Estimates, from a fitted model

Each compound, then its ML-estimated band-gap energy [eV]
KBaSbS<sub>4</sub>: 2.7
K<sub>2</sub>Na<sub>3</sub>SbAs<sub>2</sub>Se<sub>8</sub>: 1.8
Rb<sub>2</sub>Al<sub>2</sub>P<sub>2</sub>S<sub>9</sub> (No. 31): 3.5
Mg(PO<sub>3</sub>)<sub>2</sub>: 8.5
Na<sub>3</sub>TaS<sub>4</sub>: 3.1
LiAlP2O7: 8.4
Ba<sub>2</sub>Na<sub>0.85</sub>Ag<sub>0.15</sub>IO<sub>6</sub>: 2.8
Co<sub>2</sub>Cu<sub>6</sub>SnS<sub>8</sub>: 0.8
Sr4YbAl3O10: 4.2
NbBr<sub>3</sub>O: 2.3
AgKS: 1.9
Sn<sub>0.2</sub>Ge<sub>0.8</sub>Se: 1.0
Rb<sub>2</sub>Zn<sub>5</sub>Ge<sub>2</sub>Se<sub>2</sub>S<sub>8</sub>: 3.0
Ca<sub>2</sub>MgSi<sub>2</sub>Te<sub>0.7</sub>O<sub>6.3</sub>: 4.6
Ca<sub>11</sub>Os<sub>0.32</sub>Re<sub>3.68</sub>O<sub>24</sub>: 1.4
KFeBa3N3: 0.47